# Surrogate-model predictions

1. CeNi2Al5 (space group Pnma, no. 62): ML-HSE06 predicted band gap 0.0 eV
2. C11H24PNO2 (space group P-1): ML-HSE06 predicted band gap 6.2 eV
3. Al14Sb8As7P (space group Pmn21, no. 31): ML-G0W0 with spin-orbit coupling predicted band gap 1.7 eV
4. Rb2WO2F4 (space group C2/m): ML-HSE06 predicted band gap 5.7 eV